Machine-learning estimates, not calculations

surrogate DFT-HSE06 run on baddeleyite-type hafnium oxide, O–Be defect pair (O_i–Be_i) finished: E_bind (EF at midgap, > 0 is attractive) = 1.69 eV
ML-predicted DFT-r2SCAN run on rhombohedral lanthanum aluminate in No. 167, interstitial vanadium diffusion, q=+2 finished: migration barrier = 2.33 eV
ML-predicted DFT-HSE06 run on hexagonal germanium dioxide, H–Sr defect pair (H_i–Sr_Ge) finished: E_bind (neutral pair from neutral constituents, > 0 is attractive) = 5.08 eV
estimated DFT-HSE06 run on zinc-blende GaAs in F-43m, Hf on Ga's site next to Te on As's site finished: E_bind (neutral pair from neutral constituents, > 0 is attractive) = -0.08 eV
estimated DFT-HSE06 run on cubic yttrium oxide in No. 206, Zn–Cd defect pair (Zn_Y–Cd_Y) finished: E_bind ((Cd_Y–Zn_Y)^2- from Cd_Y^1- + Zn_Y^1-, > 0 is attractive) = 0.02 eV
surrogate DFT-r2SCAN run on monoclinic zirconia in No. 14, B_i diffusion, q=+1 finished: migration barrier = 1.25 eV
ML-DFT-HSE06 run on zinc blende ZnSe in No. 216, vacancy–Ca defect pair (V_Se–Ca_Zn) (remark: shallow levels aren't counted) finished: E(0/2-) - E_VBM = 2.38 eV
ML-DFT-HSE06 run on 3C-silicon carbide in No. 216, In–C defect pair (In_Si–C_Si) (remark: shallow levels aren't counted) finished: E_CBM - E(0/1-) = 1.61 eV
ML-estimated DFT-HSE06 run on zinc blende gallium antimonide, H–Ta defect pair (H_i–Ta_Ga) finished: E_bind ((Ta_Ga–H_i)^1- from Ta_Ga^0 + H_i^1-, > 0 is attractive) = 0.24 eV
ML-estimated DFT-r2SCAN run on orthorhombic disilicon dinitride oxide in No. 36, Pt_i diffusion, q=+2 finished: migration barrier = 0.93 eV
estimated DFT-r2SCAN run on zinc blende indium phosphide in No. 216, In-vacancy-assisted migration of In-site Al, q=-3 finished: migration barrier = 2.19 eV
ML-predicted DFT-HSE06 run on HfZrO4 in Pc, W on Hf's site next to a vacancy of Hf, an ordered alloy finished: E_bind (EF at the CBM, > 0 is attractive) = -1.49 eV
estimated DFT-HSE06 run on bixbyite indium oxide, Cl–Mg defect pair (Cl_i–Mg_In) finished: E_bind (neutral pair from neutral constituents, > 0 is attractive) = 2.76 eV
ML-estimated DFT-HSE06 run on ZrSiO4 in I41/amd, vacancy of Zr next to a vacancy of Zr finished: E_bind ((V_Zr–V_Zr)^6- from V_Zr^4- + V_Zr^2-, > 0 is attractive) = -1.07 eV
surrogate DFT-HSE06 run on beta-gallium oxide, vacancy–Ni defect pair (V_O–Ni_Ga) (remark: shallow levels aren't counted) finished: E(1+/1-) - E_VBM = 3.26 eV
surrogate DFT-HSE06 run on zinc-blende SiGe in F-43m, Be on Ge's site next to La on Si's site, an ordered alloy (remark: shallow levels aren't counted) finished: E(1-/2-) - E_VBM = 0.9 eV
ML-estimated DFT-HSE06 run on β-silicon nitride in No. 176, Zr–Sn defect pair (Zr_Si–Sn_Si) finished: E_bind ((Sn_Si–Zr_Si)^2- from Sn_Si^2- + Zr_Si^0, > 0 is attractive) = 0.48 eV
ML-estimated DFT-r2SCAN run on rock salt titanium nitride in No. 225, N-vacancy-assisted migration of N-site H finished: migration barrier = 2.48 eV
ML-DFT-HSE06 run on diamond-cubic Ge in Fd-3m, C on Ge's site next to interstitial Cr (remark: shallow levels aren't counted) finished: E(1+/0) - E_VBM = 0.49 eV
ML-predicted DFT-HSE06 run on wurtzite gallium nitride in No. 186, C–I defect pair (C_i–I_N) (remark: shallow levels aren't counted) finished: E(3+/2+) - E_VBM = 0.67 eV
ML-predicted DFT-HSE06 run on B1 magnesium oxide, P–Ga defect pair (P_Mg–Ga_Mg) finished: E_bind ((Ga_Mg–P_Mg)^0 from Ga_Mg^1+ + P_Mg^1-, > 0 is attractive) = 1.04 eV
ML-DFT-HSE06 run on c-silicon, C–Pd defect pair (C_i–Pd_Si) finished: E_bind ((Pd_Si–C_i)^1+ from Pd_Si^1+ + C_i^0, > 0 is attractive) = 1.42 eV
estimated DFT-HSE06 run on cubic scandium oxide, Co–In defect pair (Co_i–In_Sc) (remark: shallow levels aren't counted) finished: E_CBM - E(3+/2+) = 4.56 eV
surrogate DFT-r2SCAN run on wurtzite beryllium oxide in No. 186, Be-vacancy-assisted migration of Be-site Fe, q=-1 finished: migration barrier = 2.16 eV
ML-DFT-HSE06 run on α-quartz silica in No. 154, P–Ca defect pair (P_Si–Ca_Si) finished: E_bind (neutral pair from neutral constituents, > 0 is attractive) = 5.99 eV
ML-DFT-r2SCAN run on rhombohedral yttrium oxyfluoride in No. 166, Y-vacancy-assisted migration of Y-site Na, q=-5 finished: migration barrier = 2.67 eV
ML-predicted DFT-HSE06 run on diamond (carbon), Cu–S defect pair (Cu_i–S_C) (remark: shallow levels aren't counted) finished: E(0/1-) - E_VBM = 4.47 eV
surrogate DFT-HSE06 run on HfSiO4 in I41/amd, F on O's site next to interstitial Co (remark: shallow levels aren't counted) finished: E(2+/0) - E_VBM = 4.65 eV
surrogate DFT-HSE06 run on wurtzite aluminum nitride, Li–Y defect pair (Li_i–Y_Al) (remark: shallow levels aren't counted) finished: E_CBM - E(1+/1-) = 0.36 eV
ML-predicted DFT-HSE06 run on ZnO in P63mc, Sr migration by the vacancy mechanism, wurtzite, on Zn's site, paired with a vacancy of Zn, charge -2 finished: migration barrier = 1.49 eV
ML-estimated DFT-HSE06 run on theta-alumina, Mn–Cu defect pair (Mn_i–Cu_Al) (remark: shallow levels aren't counted) finished: E(3+/2+) - E_VBM = 0.04 eV
ML-estimated DFT-HSE06 run on hexagonal lanthanum oxide, Y–C defect pair (Y_La–C_La) (remark: shallow levels aren't counted) finished: E_CBM - E(2+/1+) = 4.63 eV